However they are worded, all statements below give machine-learned estimates of the named method's results, not calculations or measurements. Some random noise has been added.

Turning to Ga<sub>2</sub>O<sub>3</sub>(100) (β-gallia type) covered first with 12.3 atoms of C per square nanometre and then with Bi(0001) (remark: this method failed a lab check: a work of adhesion's change between two substrates), the ML-estimated r2SCAN+rVV10 relaxed film-substrate work of separation amounts to about 0.35 J/m2.
This section concerns interstitial W in the interfacial region of Cd/SiGe(100) (remark: an idealized interface), whose dopant segregation energy in ML-estimated DFT (r2SCAN) is -0.6 eV.
Here the segregation energy per dopant atom for a single H interstitial sitting between the BaSi film and the Si(100) surface (remark: an idealized interface) is given by ML-estimated DFT (r2SCAN) as -1.7 eV.
For one P atom in place of a host Si atom at the plane of contact between amorphous La<sub>2</sub>O<sub>3</sub> and Si(100) (remark: an idealized interface; a learned potential made the glass), ML-estimated DFT (r2SCAN) gives the interface segregation energy (lowest-energy interface site minus semiconductor bulk site) as -0.52 eV.
ML-estimated hybrid DFT (HSE06) | a pair made of an interstitial Zr atom and a Hf substitutional on Ga (Zr$_\text{i}$–Hf$_\text{Ga}$) in GaP | complex binding energy (neutral defects, positive means attraction) | about 0.6 eV
[ML-estimated r2SCAN+rVV10] The relaxed work of separation (cost per unit area of detaching the film, with the impurity on the more favourable face) for the K(110)/TiAl-terminated antiperovskite-structured Ti<sub>3</sub>AlC(001) boundary decorated with B at a coverage of 1.14 ML (remark: this method has passed no lab check, and failed one on pairs that react) is 1.2 J/m2.
Going by ML-estimated DFT (r2SCAN), the best-site segregation energy for the Cr interstitial placed at the RhGa-on-Si(111) interface (remark: an idealized interface) should be -1.5 eV.
Based on ML-estimated r2SCAN+rVV10, the impurity-modified work of separation for Cr(110) in contact with TiSi-terminated Mn5Si3-structured Ti<sub>5</sub>Si<sub>3</sub>(10-11) across an interface containing 8.2e14 N atoms per square centimetre (remark: this method has passed no lab check, and failed one on pairs that react) is estimated at 3.1 J/m2.
The ML-estimated hybrid DFT (HSE06) functional places the interstitial binding energy (relative to the existing neutral cluster and a distant neutral interstitial, positive if bound) for the Mn_i defect trapped by a monovacancy with four Be substituted in its first shell in germanium (Ge) at 2.3 eV.
Method: ML-estimated hybrid DFT (HSE06); property: binding energy (positive if they attract) (between neutral defects); structure: substitutional Ru next to Mo at an interstitial site in α-Ge; value: about 1.7 eV.
The ML-estimated DFT (r2SCAN) prediction for the segregation energy (energy change on moving the dopant from inside the semiconductor to its most stable interface site) of Mn at an interstitial site in the interfacial region of Ca<sub>5</sub>Ge<sub>3</sub>/Si(100) (remark: an idealized interface) is -0.9 eV.
Within the ML-estimated hybrid DFT (HSE06) approximation, the binding energy (positive if they attract) (between neutral defects) for a Cu atom occupying a Si lattice site complexed with an Ag atom occupying a Si lattice site in zinc-blende Si0.5Ge0.5 (ordered mixed crystal) takes the value 0.6 eV.
Applied to the (V_Ti + Pd_Ti) complex in rutile TiO2 (P42/mnm), ML-estimated hybrid DFT (HSE06) gives the binding energy of the complex (neutral defects, positive means attraction) as 0.08 eV.
Question: For a layer of Rh(111) on a substrate of X1 oxyorthosilicate-structured La<sub>2</sub>SiO<sub>5</sub>(100) with Al at 0.41 monolayer coverage sandwiched between them (remark: not checked against measurements), what is the relaxed separation work (lower of the values for leaving the impurity on the film or on the substrate) in ML-estimated DFT (r2SCAN)? Answer: about 0.8 J/m2.
